Estimated by a model fitted to DFT

{"compound": "I4/mmm In(110) on P63/mmc Zn(0001)", "method": "ML-estimated r²SCAN+rVV10", "ideal work of separation [J m⁻²]": 0.97}
{"compound": "Cmcm NiB(110) on C2/m Ni3Sn4(20-1)", "method": "ML-estimated r²SCAN+rVV10", "ideal work of separation [J m⁻²]": 2.58}
{"compound": "Pm3̄n Nb₃Sn(110) on a Pnma NdGaO₃(100) substrate", "method": "ML-estimated r²SCAN+rVV10", "remark": "this method failed a lab check: work of separation", "ideal work of separation [J m⁻²]": 2.86}
{"compound": "Pm3̄m TiIr₃(111) on a Pm3̄m VTc(111) substrate", "method": "ML-estimated r²SCAN+rVV10", "ideal work of separation [J m⁻²]": 4.86}
{"compound": "Pm3̄m BaZrO₃(100) on a Pnma YF₃(010) substrate", "method": "ML-estimated r²SCAN+rVV10", "ideal work of separation [J m⁻²]": 0.66}
{"compound": "C2/m Nb6C5(021) on Im-3m V(100)", "method": "ML-estimated r²SCAN+rVV10", "ideal work of separation [J m⁻²]": 4.31}
{"compound": "I4/m CsAgO(110) on an I4₁/amd YVO₄(100) substrate", "method": "ML-estimated r²SCAN+rVV10", "ideal work of separation [J m⁻²]": 0.44}
{"compound": "Pnma SnSe(100) on a P4̄2₁m BaTe₃(100) substrate", "method": "ML-estimated r²SCAN+rVV10", "ideal work of separation [J m⁻²]": 0.34}
{"compound": "P3̄1m Ta₂N(101̄0) on a P4₁2₁2 TeO₂(100) substrate", "method": "ML-estimated r²SCAN+rVV10", "remark": "this method failed a lab check: work of separation", "ideal work of separation [J m⁻²]": 3.75}
{"compound": "I4/mmm SrGa₄(112) on a P6₃/mmc Mg(101̄0) substrate", "method": "ML-estimated r²SCAN+rVV10", "ideal work of separation [J m⁻²]": 1.28}
{"compound": "Pm3̄n Cr₃Si(111) on an I4₁md TaP(101) substrate", "method": "ML-estimated r²SCAN+rVV10", "ideal work of separation [J m⁻²]": 4.37}
{"compound": "Fd3̄m Gd₂Ti₂O₇(110) on a R3̄m BaSiF₆(101̄0) substrate", "method": "ML-estimated r²SCAN+rVV10", "ideal work of separation [J m⁻²]": 0.48}